Surrogate-model predictions

* tetragonal tantalum arsenide (001)/spinel magnesium indium sulfide (100) interface: ML-predicted r2SCAN+rVV10 (remark: this method failed a lab check: work of separation) W_sep 2.4 J m-2
* cubic titanium nitride (100)/cubic TiRu(111) interface: ML-predicted r2SCAN+rVV10 W_sep 2.6 J m-2
* Pm-3m NbO(100) on Fd-3m Ge(100): ML-predicted r2SCAN+rVV10 (remark: this method failed a lab check: work of separation) W_sep 3.2 J m-2
* orthorhombic platinum silicide (100)/cubic indium antimonide (111)A interface: ML-predicted r2SCAN+rVV10 (remark: this method failed a lab check: work of separation) W_sep 1.5 J m-2
* CuZn(110) on N-ended antiperovskite-structured Ti3AlN(001): ML-predicted r2SCAN+rVV10 (remark: this method has passed no lab check, and failed one on pairs that react) W_sep 2.4 J m-2
* orthorhombic FeAl6(111)/orthorhombic titanium monosilicide (001) interface: ML-predicted r2SCAN+rVV10 W_sep 2.4 J m-2
* cubic barium magnesium tungstate (111)/cubic germanium(110) interface: ML-predicted r2SCAN+rVV10 W_sep 0.9 J m-2
* Fm-3m Co2FeSi(110) on R3c BiAlO3(11-20): ML-predicted r2SCAN+rVV10 (remark: this method failed a lab check: work of separation) W_sep 2.1 J m-2
* P-6m2 LiPd(10-10) on P-1 CaGe2O5(100): ML-predicted r2SCAN+rVV10 (remark: this method failed a lab check: work of separation) W_sep 0.9 J m-2
* Pnma NiGe(001) on Pm-3m Cu3Au(100): ML-predicted r2SCAN+rVV10 W_sep 2.9 J m-2
* bcc vanadium(100)/tetragonal ditantalum boride (001) interface: ML-predicted r2SCAN+rVV10 W_sep 5.4 J m-2
* cubic praseodymium hexaboride (111)/WC-type molybdenum phosphide (0001) interface: ML-predicted r2SCAN+rVV10 W_sep 3.7 J m-2